Estimates from a network trained on simulations for materials that may not exist (not calculations).

trigonal Mn2CoGaO4 in P-3m1, trigonal was studied in ML-r2SCAN+U shifted to the HSE06 gap, where its direct-transition absorption onset at α = 1 × 10⁴ cm⁻¹ equals 2.89 eV. Within ML-r2SCAN+rVV10 shifted to the HSE06 gap, tetragonal SrVH2O in I4/mcm, tetragonal is found to have a direct-transition absorption onset at α = 1 × 10⁴ cm⁻¹ of 3.01 eV. CuZnCl5 in C2/c was studied in ML-r2SCAN shifted to the HSE06 gap, where its direct-transition absorption onset at α = 1 × 10⁴ cm⁻¹ equals 1.53 eV. Within ML-r2SCAN shifted to the HSE06 gap, trigonal KSO3Cl (potassium chlorosulfate) in P-3m1, trigonal is found to have a direct-transition absorption onset at α = 1 × 10⁴ cm⁻¹ of 6.61 eV. triclinic Ge20H13ClO2S in P-1, triclinic was studied in ML-r2SCAN+rVV10 shifted to the HSE06 gap, where its direct-transition absorption onset at α = 1 × 10⁴ cm⁻¹ equals 1.98 eV. Within ML-r2SCAN+rVV10 shifted to the HSE06 gap, orthorhombic Ag3NbF8 in C222, orthorhombic is found to have a direct-transition absorption onset at α = 1 × 10⁴ cm⁻¹ of 3.05 eV. tetragonal K2MgCl4 in I4/mmm, tetragonal was studied in ML-r2SCAN+rVV10 shifted to the HSE06 gap, where its direct-transition absorption onset at α = 1 × 10⁴ cm⁻¹ equals 6.69 eV. Within ML-r2SCAN shifted to the HSE06 gap, monoclinic Ba3Ca5Si4 in Pm, monoclinic is found to have a direct-transition absorption onset at α = 1 × 10⁴ cm⁻¹ of 0.75 eV. Within ML-r2SCAN shifted to the HSE06 gap, rhombohedral Rb2CaMo2O8 in R-3m, rhombohedral is found to have a direct-transition absorption onset at α = 1 × 10⁴ cm⁻¹ of 6.02 eV. monoclinic Li2HfO3 (lithium hafnate) in C2/c, monoclinic was studied in ML-r2SCAN+U shifted to the HSE06 gap, where its direct-transition absorption onset at α = 1 × 10⁴ cm⁻¹ equals 6.49 eV. Within ML-r2SCAN shifted to the HSE06 gap, cubic Tl3Sc5O12 in Ia-3d, cubic is found to have a direct-transition absorption onset at α = 1 × 10⁴ cm⁻¹ of 3.01 eV. monoclinic Mg3Be10Cu2H30 in P21/c, monoclinic was studied in ML-r2SCAN+rVV10 shifted to the HSE06 gap, where its direct-transition absorption onset at α = 1 × 10⁴ cm⁻¹ equals 4.82 eV. Within ML-r2SCAN shifted to the HSE06 gap, HgBeS2 in P-4m2 is found to have a direct-transition absorption onset at α = 1 × 10⁴ cm⁻¹ of 2.11 eV. Within ML-r2SCAN shifted to the HSE06 gap, tetragonal Mg2Al2O5 in P-4, tetragonal is found to have a direct-transition absorption onset at α = 1 × 10⁴ cm⁻¹ of 5.72 eV. Within ML-r2SCAN shifted to the HSE06 gap with spin–orbit coupling, orthorhombic Rb2BaCdBi2 in Pmc21, orthorhombic is found to have a direct-transition absorption onset at α = 1 × 10⁴ cm⁻¹ of 0.40 eV. monoclinic K2SrCeTe4 in P2/m, monoclinic was studied in ML-r2SCAN shifted to the HSE06 gap, where its direct-transition absorption onset at α = 1 × 10⁴ cm⁻¹ equals 1.53 eV.